Surrogate-model predictions

[estimated r2SCAN+rVV10] film of Ni₅Ge₃(110) on NiGe(001): work per unit area to separate the interface into two free surfaces = 3.15 J m⁻²